Estimated by a model fitted to DFT

At the estimated r²SCAN+rVV10 level, orthorhombic platinum silicide (100)/cubic cobalt monosilicide (100) shows an interface separation energy of 3.04 J m⁻².

According to estimated r²SCAN+rVV10, α-CdP$_2$(100)/hexagonal aluminum nitride (10$\bar{1}$0) has an interface separation energy of 1.56 J m⁻².

At the estimated r²SCAN+rVV10 level, tetragonal Ga$_2$AsP(100) [zincblende (110)]/stannite Cu$_2$CdSnTe$_4$(101) shows an interface separation energy of 0.67 J m⁻².

At the estimated r²SCAN+rVV10 level, Fm-3m Co2MnGa(100) on Pnma SrZrO3(010) (remark: this method failed a lab check: work of separation) shows an interface separation energy of 2.16 J m⁻².

At the estimated r²SCAN+rVV10 level, tetragonal Zr$_3$Te(100)/monoclinic Ba$_2$ZnO$_3$(001) (remark: this method failed a lab check: work of separation) shows an interface separation energy of 2.04 J m⁻².

According to estimated r²SCAN+rVV10, fcc rhodium(110)/trigonal MgO$_2$H$_2$(0001) (remark: this method failed a lab check: work of separation) has an interface separation energy of 0.62 J m⁻².

According to estimated r²SCAN+rVV10, orthorhombic lead chloride (001)/hexagonal cadmium selenide (0001)A has an interface separation energy of 0.65 J m⁻².

According to estimated r²SCAN+rVV10, Ti-terminated Ti$_2$AlN(0001) covered by beryllium(0001) (remark: this method has passed no lab check, and failed one on pairs that react) has a work of interfacial separation per unit area of 4.61 J m⁻².

According to estimated r²SCAN+rVV10, monoclinic Ni$_3$Sn$_4$(001)/WC-type zirconium monotelluride (10$\bar{1}$0) has an interface separation energy of 0.91 J m⁻².

At the estimated r²SCAN+rVV10 level, orthorhombic Ru$_5$Si$_3$(010)/α-CdP$_2$(010) (remark: this method failed a lab check: work of separation) shows an interface separation energy of 1.97 J m⁻².

At the estimated r²SCAN+rVV10 level, tetragonal niobium arsenide (101)/cubic TmAu(110) shows an interface separation energy of 2.66 J m⁻².

At the estimated r²SCAN+rVV10 level, C49 zirconium disilicide (021)/rhombohedral Bi$_2$Te$_2$Se(0001) (remark: this method failed a lab check: work of separation) shows an interface separation energy of 0.52 J m⁻².

At the estimated r²SCAN+rVV10 level, L12 VIr$_3$(111)/hexagonal Nb$_5$N$_6$(0001) shows an interface separation energy of 3.07 J m⁻².

According to estimated r²SCAN+rVV10, D022 NbGa$_3$(101)/cubic Ir$_3$Ge$_7$(110) has an interface separation energy of 2.66 J m⁻².

At the estimated r²SCAN+rVV10 level, tungsten carbide-structured tantalum nitride (10$\bar{1}$0) covered by copper(001) (remark: this method has passed no lab check, and failed one on pairs that react) shows a work of interfacial separation per unit area of 2.13 J m⁻².

According to estimated r²SCAN+rVV10, cubic Laves phase NdPt$_2$(100)/fcc palladium(110) has an interface separation energy of 3.96 J m⁻².

According to estimated r²SCAN+rVV10, hexagonal Pt$_2$B(0001)/cubic LuMg(100) has an interface separation energy of 4.54 J m⁻².

At the estimated r²SCAN+rVV10 level, CsCl-type NdCd(110)/L10 platinum manganese (110) shows an interface separation energy of 2.88 J m⁻².

At the estimated r²SCAN+rVV10 level, Mg-terminated magnesium diboride (0001) covered by niobium(110) (remark: this method has passed no lab check, and failed one on pairs that react) shows a work of interfacial separation per unit area of 2.86 J m⁻².

At the estimated r²SCAN+rVV10 level, α-Pt$_2$Si(100)/cubic Laves phase PrPt$_2$(100) shows an interface separation energy of 3.14 J m⁻².

At the estimated r²SCAN+rVV10 level, hexagonal ruthenium(10$\bar{1}$1)/tetragonal Si$_3$Ge(112) [diamond structure (110)] (remark: this method failed a lab check: work of separation) shows an interface separation energy of 4.14 J m⁻².

At the estimated r²SCAN+rVV10 level, Pm-3m ThRh3(111) on P63/mmc TaS2(0001) shows an interface separation energy of 2.38 J m⁻².

At the estimated r²SCAN+rVV10 level, C2 Ni5Ge3(100) on P21/c TaON(11-1) (remark: this method failed a lab check: work of separation) shows an interface separation energy of 1.82 J m⁻².

At the estimated r²SCAN+rVV10 level, orthorhombic titanium monosilicide (001)/trigonal BaMg$_2$Bi$_2$(0001) (remark: this method failed a lab check: work of separation) shows an interface separation energy of 1.25 J m⁻².